Machine-learning estimates for real and hypothetical materials (not first-principles results):

Y5AgGe2Mo3 in Pmm2 by ML-r2SCAN -> imaginary dielectric function ε2 (interband only) at 2 eV 20.4
N18H10F6 in P-1 by ML-r2SCAN+rVV10 -> DOS effective mass m*_DOS (holes) 12.0 m0
Sr6Ni2Sn3Pt11 in R-3m, No. 166 by ML-r2SCAN -> C12 75 GPa
SrIn2Ge3O10 in P21/m, No. 11 by ML-HSE06 -> predicted smallest direct gap 4.10 eV
ScAg2BiBr4Cl4 in P2/c, No. 13 by ML-r2SCAN+rVV10 shifted to the HSE06 gap -> predicted onset–gap separation (E_onset − E_gap) 0.188 eV
Li5Ta6O18 in P1 by ML-r2SCAN -> bandgap pressure coefficient αP 2 meV/GPa
Ag4PdAl5 in P4/mmm, No. 123 by ML-r2SCAN -> imaginary dielectric function ε2 (interband only) at 0.5 eV 54
SbB2O4(OH) in P31, No. 144 by ML-r2SCAN -> RI 1.89